{"formula": "W3Hf on amorphous HfO2", "xc": "ML-DFT (r2SCAN)", "remark": "a learned potential made the glass", "ideal work of separation with unrelaxed surfaces [J m⁻²]": 3.4}
{"formula": "interface between crystalline TaN and a-ZrO2, interfacial oxygen 7 nm⁻²", "xc": "ML-DFT (r2SCAN)", "remark": "a learned potential made the glass", "ideal work of separation with unrelaxed surfaces [J m⁻²]": 3.9}
{"formula": "Ru3Os on amorphous ZrO2", "xc": "ML-DFT (r2SCAN)", "remark": "a learned potential made the glass", "ideal work of separation with unrelaxed surfaces [J m⁻²]": 2.2}
{"formula": "interface between crystalline IrMo and a-ZrO2, interfacial oxygen 7 nm⁻²", "xc": "ML-DFT (r2SCAN)", "remark": "a learned potential made the glass", "ideal work of separation with unrelaxed surfaces [J m⁻²]": 2.8}
{"formula": "interface between AuZr and a-HfO2, interfacial oxygen 7 nm⁻²", "xc": "ML-DFT (r2SCAN)", "remark": "a learned potential made the glass", "ideal work of separation with unrelaxed surfaces [J m⁻²]": 4.0}
{"formula": "interface between crystalline Al3Ta and a-Al2O3", "xc": "ML-DFT (r2SCAN)", "remark": "a learned potential made the glass", "ideal work of separation with unrelaxed surfaces [J m⁻²]": 1.8}
{"formula": "Al3Ir on amorphous HfO2 with 2 O/nm² between them", "xc": "ML-DFT (r2SCAN)", "remark": "a learned potential made the glass", "ideal work of separation with unrelaxed surfaces [J m⁻²]": 3.0}
{"formula": "interface between Cr3Ta and a-HfO2", "xc": "ML-DFT (r2SCAN)", "remark": "a learned potential made the glass", "ideal work of separation with unrelaxed surfaces [J m⁻²]": 3.2}
{"formula": "interface between crystalline Hf3MoN4 and a-HfO2", "xc": "ML-DFT (r2SCAN)", "remark": "a learned potential made the glass", "ideal work of separation with unrelaxed surfaces [J m⁻²]": 2.4}
{"formula": "crystalline Hf3NiN4 on amorphous HfO2", "xc": "ML-DFT (r2SCAN)", "remark": "a learned potential made the glass", "ideal work of separation with unrelaxed surfaces [J m⁻²]": 2.4}
{"formula": "interface between MgAl and a-Al2O3, interfacial oxygen 2 nm⁻²", "xc": "ML-DFT (r2SCAN)", "remark": "a learned potential made the glass", "ideal work of separation with unrelaxed surfaces [J m⁻²]": 2.2}
{"formula": "interface between Nb3Pt and a-SiO2", "xc": "ML-DFT (r2SCAN)", "remark": "a learned potential made the glass", "ideal work of separation with unrelaxed surfaces [J m⁻²]": 1.8}
{"formula": "interface between WBa and a-Al2O3", "xc": "ML-DFT (r2SCAN)", "remark": "a learned potential made the glass", "ideal work of separation with unrelaxed surfaces [J m⁻²]": 2.0}
{"formula": "Ba3W on amorphous HfO2", "xc": "ML-DFT (r2SCAN)", "remark": "a learned potential made the glass", "ideal work of separation with unrelaxed surfaces [J m⁻²]": 2.5}
{"formula": "interface between La3Sr and a-ZrO2", "xc": "ML-DFT (r2SCAN)", "remark": "a learned potential made the glass", "ideal work of separation with unrelaxed surfaces [J m⁻²]": 3.6}
{"formula": "interface between In3Tc and a-SiO2", "xc": "ML-DFT (r2SCAN)", "remark": "a learned potential made the glass", "ideal work of separation with unrelaxed surfaces [J m⁻²]": 0.1}
{"formula": "interface between crystalline MoTc and a-ZrO2", "xc": "ML-DFT (r2SCAN)", "remark": "a learned potential made the glass", "ideal work of separation with unrelaxed surfaces [J m⁻²]": 2.7}
{"formula": "interface between crystalline TaZrN2 and a-SiO2", "xc": "ML-DFT (r2SCAN)", "remark": "a learned potential made the glass", "ideal work of separation with unrelaxed surfaces [J m⁻²]": 0.6}
{"formula": "interface between OsMo and a-ZrO2", "xc": "ML-DFT (r2SCAN)", "remark": "a learned potential made the glass", "ideal work of separation with unrelaxed surfaces [J m⁻²]": 3.0}
{"formula": "Co3Ni on amorphous ZrO2", "xc": "ML-DFT (r2SCAN)", "remark": "a learned potential made the glass", "ideal work of separation with unrelaxed surfaces [J m⁻²]": 1.9}
{"formula": "interface between Mn3Cu and a-ZrO2", "xc": "ML-DFT (r2SCAN)", "remark": "a learned potential made the glass", "ideal work of separation with unrelaxed surfaces [J m⁻²]": 2.0}
{"formula": "interface between Cu3Ta and a-ZrO2", "xc": "ML-DFT (r2SCAN)", "remark": "a learned potential made the glass", "ideal work of separation with unrelaxed surfaces [J m⁻²]": 1.6}
{"formula": "crystalline VC on amorphous HfSiO4", "xc": "ML-DFT (r2SCAN)", "remark": "a learned potential made the glass", "ideal work of separation with unrelaxed surfaces [J m⁻²]": 0.7}
{"formula": "IrTc on amorphous Al2O3 with 4.5 O/nm² between them", "xc": "ML-DFT (r2SCAN)", "remark": "a learned potential made the glass", "ideal work of separation with unrelaxed surfaces [J m⁻²]": 1.9}
{"formula": "interface between PbTc and a-HfO2", "xc": "ML-DFT (r2SCAN)", "remark": "a learned potential made the glass", "ideal work of separation with unrelaxed surfaces [J m⁻²]": 0.3}
{"formula": "interface between Ru3Pb and a-Al2O3", "xc": "ML-DFT (r2SCAN)", "remark": "a learned potential made the glass", "ideal work of separation with unrelaxed surfaces [J m⁻²]": 0.3}
{"formula": "interface between MoRu and a-ZrO2", "xc": "ML-DFT (r2SCAN)", "remark": "a learned potential made the glass", "ideal work of separation with unrelaxed surfaces [J m⁻²]": 2.7}
{"formula": "interface between In3Tc and a-Al2O3, interfacial oxygen 2 nm⁻²", "xc": "ML-DFT (r2SCAN)", "remark": "a learned potential made the glass", "ideal work of separation with unrelaxed surfaces [J m⁻²]": 1.2}
{"formula": "largely disordered AlPt on amorphous Al2O3", "xc": "ML-DFT (r2SCAN)", "remark": "a learned potential made the glass", "ideal work of separation with unrelaxed surfaces [J m⁻²]": 2.2}
{"formula": "interface between crystalline Al3PtC4 and a-Al2O3", "xc": "ML-DFT (r2SCAN)", "remark": "a learned potential made the glass", "ideal work of separation with unrelaxed surfaces [J m⁻²]": 2.4}
{"formula": "interface between largely disordered Al3Be and a-Al2O3", "xc": "ML-DFT (r2SCAN)", "remark": "a learned potential made the glass", "ideal work of separation with unrelaxed surfaces [J m⁻²]": 1.9}
{"formula": "largely disordered La on amorphous Al2O3", "xc": "ML-DFT (r2SCAN)", "remark": "a learned potential made the glass", "ideal work of separation with unrelaxed surfaces [J m⁻²]": 3.7}